# Values estimated by a neural network (not calculations)

Calculations on amorphous Al0.83Zr0.17O1.585 with ML-r2SCAN+rVV10 (remark: a learned potential made the glass) yield an average number of nearest neighbors per cation of 4.9.

Calculations on amorphous Al43Co41Si16 oxide with ML-r2SCAN+rVV10 (remark: a learned potential made the glass) yield an average number of nearest neighbors per cation of 4.5.

Calculations on amorphous Al0.51Bi0.22Zr0.15Si0.12O1.635 with ML-r2SCAN+rVV10 (remark: a learned potential made the glass) yield an average number of nearest neighbors per cation of 4.9.

Calculations on amorphous Zn60Fe16In12Sn12 oxide with ML-r2SCAN+rVV10 (remark: a learned potential made the glass) yield an average number of nearest neighbors per cation of 4.7.

With ML-r2SCAN+rVV10, we obtain for amorphous Zn0.47Si0.31Ga0.22O1.42 (remark: a learned potential made the glass) an average number of nearest neighbors per cation of 4.2.

With ML-r2SCAN+rVV10, we obtain for amorphous Te0.66Ca0.28P0.06O1.75 (remark: a learned potential made the glass) an average number of nearest neighbors per cation of 4.7.

Calculations on amorphous Hf54Y36In10 oxynitride with 22% N with ML-r2SCAN+rVV10 (remark: a learned potential made the glass) yield an average number of nearest neighbors per cation of 6.0.

With ML-r2SCAN+rVV10, we obtain for amorphous Zn38Sn37Al25 oxide (remark: a learned potential made the glass) an average number of nearest neighbors per cation of 5.0.

With ML-r2SCAN+rVV10, we obtain for amorphous Mo76Y9B8La7 oxide (remark: a learned potential made the glass) an average number of nearest neighbors per cation of 5.3.

Calculations on amorphous Sn96Co4 oxide with ML-r2SCAN+rVV10 (remark: a learned potential made the glass) yield an average number of nearest neighbors per cation of 5.9.

Calculations on amorphous Mg0.72Zr0.19Ba0.09O1.19 with ML-r2SCAN+rVV10 (remark: a learned potential made the glass) yield an average number of nearest neighbors per cation of 5.2.

Calculations on amorphous Te51Y49 oxide with ML-r2SCAN+rVV10 (remark: a learned potential made the glass) yield an average number of nearest neighbors per cation of 5.3.

Calculations on amorphous Si79Al17B4 oxide with ML-r2SCAN+rVV10 (remark: a learned potential made the glass) yield an average number of nearest neighbors per cation of 4.0.

Calculations on amorphous Si0.57Sn0.43O2 with ML-r2SCAN+rVV10 (remark: a learned potential made the glass) yield an average number of nearest neighbors per cation of 4.6.

With ML-r2SCAN+rVV10, we obtain for amorphous SiZrAlOxNy (Si:Zr:Al = 61:31:8, O:N = 65:35) (remark: a learned potential made the glass) an average number of nearest neighbors per cation of 4.6.

Calculations on amorphous Si0.38B0.35Al0.27O1.69 with ML-r2SCAN+rVV10 (remark: a learned potential made the glass) yield an average number of nearest neighbors per cation of 3.7.

Calculations on amorphous Ga0.63La0.13In0.14Zn0.1O1.45 with ML-r2SCAN+rVV10 (remark: a learned potential made the glass) yield an average number of nearest neighbors per cation of 4.9.

With ML-r2SCAN+rVV10, we obtain for a-ZrO2-Al2O3-La2O3-Nb2O5 (molar ratio 59.2:18.3:16.2:6.3) (remark: a learned potential made the glass) an average number of nearest neighbors per cation of 6.1.

Calculations on amorphous Si0.85Zr0.15O2 with ML-r2SCAN+rVV10 (remark: a learned potential made the glass) yield an average number of nearest neighbors per cation of 4.2.

Calculations on amorphous BaZrAlOxNy (Ba:Zr:Al = 53:29:18, O:N = 50:50) with ML-r2SCAN+rVV10 (remark: a learned potential made the glass) yield an average number of nearest neighbors per cation of 5.3.

Calculations on amorphous Nb0.48Si0.29Sn0.23O2.24 with ML-r2SCAN+rVV10 (remark: a learned potential made the glass) yield an average number of nearest neighbors per cation of 5.0.

With ML-r2SCAN+rVV10, we obtain for amorphous Zr44Hf35Ge21 oxide (remark: a learned potential made the glass) an average number of nearest neighbors per cation of 6.0.

Calculations on amorphous Nb0.75Si0.25O2.375 with ML-r2SCAN+rVV10 (remark: a learned potential made the glass) yield an average number of nearest neighbors per cation of 5.1.

Calculations on amorphous Hf41Si37Al22 oxide with ML-r2SCAN+rVV10 (remark: a learned potential made the glass) yield an average number of nearest neighbors per cation of 5.0.

With ML-r2SCAN+rVV10, we obtain for amorphous ZrTiOxNy (Zr:Ti = 80:20, O:N = 50:50) (remark: a learned potential made the glass) an average number of nearest neighbors per cation of 5.8.

Calculations on amorphous HfLaYOxNy (Hf:La:Y = 74:16:10, O:N = 76:24) with ML-r2SCAN+rVV10 (remark: a learned potential made the glass) yield an average number of nearest neighbors per cation of 6.2.

Calculations on amorphous La66Ti22Fe12 oxide with ML-r2SCAN+rVV10 (remark: a learned potential made the glass) yield an average number of nearest neighbors per cation of 6.3.

Calculations on amorphous Al0.6Sc0.4O1.5 with ML-r2SCAN+rVV10 (remark: a learned potential made the glass) yield an average number of nearest neighbors per cation of 5.1.

With ML-r2SCAN+rVV10, we obtain for amorphous As73Zr18Ba9 oxynitride with 46% N (remark: a learned potential made the glass) an average number of nearest neighbors per cation of 4.9.

With ML-r2SCAN+rVV10, we obtain for amorphous Bi0.47Ti0.45La0.08O1.725 (remark: a learned potential made the glass) an average number of nearest neighbors per cation of 5.7.

Calculations on amorphous Te0.66Sc0.34O1.83 with ML-r2SCAN+rVV10 (remark: a learned potential made the glass) yield an average number of nearest neighbors per cation of 4.6.

Calculations on amorphous Si0.71Sn0.18B0.11O1.945 with ML-r2SCAN+rVV10 (remark: a learned potential made the glass) yield an average number of nearest neighbors per cation of 4.1.